Estimates, from a fitted model

# ML-estimated formation enthalpy per atom [eV/at.]; ML-estimated bulk modulus [GPa]; ML-estimated atomic volume Ω [Å³/atom]; ML-estimated melting point [K]; ML-estimated Debye temperature [K]
TbTlRuSe4: -0.97, 47.9, 24.9, 1279, 171
Sc2Ni: -0.38, 83, 18.94, 1286, 306
HoO: -3.12, 149, 13.78, 2876, 361
Ti3Pt0.72Au0.28: -0.58, 163, 16.17, 1722, 346
Pt0.2Co0.8S0.89: -0.50, 127, 14.90, 1413, 371
PC3O4: -0.98, 9.4, 15.43, 386, 232
Rb2PbBr4: -1.54, 12.5, 38.6, 776, 121
LuS0.48Se0.52I: -1.88, 26.3, 31.9, 1588, 153
FeSb: -0.08, 84, 17.70, 1295, 315
BaGe2O5: -2.37, 85, 14.06, 1551, 394
FeNiRh2 (P4/mmm): -0.12, 207, 12.82, 1672, 395
Bi2Cl4Te: -0.85, 23.8, 30.1, 700, 151
MnMo2O5: -2.05, 147, 11.46, 1626, 443
Sb2Te3O11 (P-1): -1.31, 40.4, 14.55, 1098, 275
Co2O3: -1.27, 236, 8.95, 1777, 619
Ni2CuSi: -0.37, 186, 10.96, 1377, 395